Surrogate-model predictions for materials that may not exist (not calculations).

Hf3Rh5/Cd2SeTe(001) interface / ML-DFT (r2SCAN) / interfacial energy per unit area (γ_int) 0.77 J m-2
Ra(110) (Im-3m)/BiInO3(110) (Pna21) interface / ML-r²SCAN+rVV10 (remark: this method failed a lab check) / interface separation energy 2.16 J m-2
YLuO3/BaxSr1−xHfO3 (x = 0.5) heterojunction on YLuO3(001) / an ML model of a dielectric-dependent hybrid+SOC (remark: this method failed a lab check) / ΔEv (YLuO3 relative to Ba0.5Sr0.5HfO3) 0.89 eV
amorphous Si0.11As0.18Te0.6Se0.11 / ML-r²SCAN+D3 (remark: a learned potential made the glass) / energy of formation (E_form) 0.04 eV per atom
amorphous Si0.56Hf0.25Zr0.16Ti0.03O2 / ML-DFT (r2SCAN) (remark: a learned potential made the glass) / static k value 8.4
SbCuZrS4 (space group No. 74) / ML-DFT (r2SCAN) / effective mass of electrons 0.43 m_e
C21H15FO2 (space group No. 129) / ML-r²SCAN+rVV10 / hole effective mass 7.2 m_e
CaCu2S3 (space group Cmmm) / ML-DFT (r2SCAN) (remark: without LO-TO splitting) / highest Γ-point phonon frequency 373 cm⁻¹